Values estimated by a neural network.

When the Cs<sub>2</sub>SnW<sub>3</sub>O<sub>12</sub>(11-20) surface (R3m) is calculated with ML-r²SCAN, the ionisation energy is 7.07 eV.
When the Pd<sub>20</sub>Te<sub>7</sub> (11-20)/BeSiN<sub>2</sub> (010) interface is calculated with ML-r2SCAN+rVV10 (remark: this method failed a lab check), the interface separation energy is 1.57 J/m^2.
We ran ML-HSE06 + SOC on the In<sub>x</sub>Ga<sub>1−x</sub>As (x = 0.875)/Al<sub>0.375</sub>Ga<sub>0.625</sub>As<sub>0.8125</sub>P<sub>0.125</sub>Sb<sub>0.0625</sub> heterojunction, (110) orientation, at the in-plane lattice constant of GaSb (remark: this method failed a lab check) and found that its barrier height for holes going from In<sub>0.875</sub>Ga<sub>0.125</sub>As to Al<sub>0.375</sub>Ga<sub>0.625</sub>As<sub>0.8125</sub>P<sub>0.125</sub>Sb<sub>0.0625</sub> is -0.13 eV.
We ran ML-r2SCAN with HSE06's shift on amorphous Zr77Ti23 oxynitride with 6% N (remark: a learned potential made the glass; this method failed a lab check) and found that its estimated Tauc gap energy E<sub>T</sub> is 3.90 eV.
We ran ML-r²SCAN on amorphous Co49B31Ti20 (remark: a learned potential made the glass) and found that its mass per unit volume is 7.00 g/cm3.
When Li<sub>3</sub>SnB<sub>5</sub>O<sub>10</sub> (P-1) is calculated with ML-r²SCAN, the CBM effective mass is 2.15 m_0.
When the AuPb(10-10) surface (P6<sub>3</sub>/mmc) is calculated with ML-RPBE, the H adsorption energy (RPBE) is 0.28 eV.
When a film of KNbO<sub>3</sub> (010) on BaGeF<sub>6</sub> (10-10) is calculated with ML-r2SCAN+rVV10 with HSE06 band edges, the barrier height for holes going from KNbO<sub>3</sub> to BaGeF<sub>6</sub> is 3.35 eV.
When CrSCl (Pmmn) is calculated with ML-r2SCAN+U+rVV10 and HSE06, the ion-clamped dielectric constant is 6.12.
We ran ML-r²SCAN on Y16Sc8In6Fe3 (Immm) and found that its incompressibility is 56 GPa.
When VCu3P2 (C2/m) is calculated with ML-r2SCAN+rVV10, the estimated band gap is 0.00 eV.
When a Tl (0001) coating on CeO<sub>2</sub> (110) is calculated with ML-r2SCAN+rVV10 with HSE06 band edges, the electron injection barrier is 0.98 eV.
When NbRhGa<sub>2</sub> (P4/mmm) is calculated with ML-r²SCAN, the enthalpy of formation is -0.53 eV atom⁻¹.
When copper dissolved at low concentration in Nb (Fm-3m) is calculated with ML-r²SCAN, the solution energy relative to the elemental solute is 0.49 eV.
When the In<sub>0.6875</sub>Al<sub>0.3125</sub>As<sub>0.875</sub>P<sub>0.125</sub>/Cd<sub>x</sub>Mg<sub>1−x</sub>Se (x = 0.9375) heterojunction, (001) orientation, at the in-plane lattice constant of InP is calculated with ML-HSE06 + SOC (remark: this method failed a lab check), the barrier height for electrons going from In<sub>0.6875</sub>Al<sub>0.3125</sub>As<sub>0.875</sub>P<sub>0.125</sub> to Cd<sub>0.9375</sub>Mg<sub>0.0625</sub>Se is -0.33 eV.
When a-Al<sub>0.21</sub>Si<sub>0.37</sub>Sb<sub>0.02</sub>Te<sub>0.4</sub> is calculated with ML-r2SCAN with HSE06's shift (remark: a learned potential made the glass; this method failed a lab check), the estimated Tauc gap energy E<sub>T</sub> is 1.14 eV.